Predictions of a model fitted to DFT (not simulated directly):

ML-r2SCAN meta-GGA predicts that La9GaSe11 (space group C2) has a plasma frequency of 1.8 eV.
ML-r2SCAN meta-GGA predicts that the hexagonal Y₂ZrCl₂Te(213̄0) surface (space group No. 194) has a surface energy of 0.7 J/m².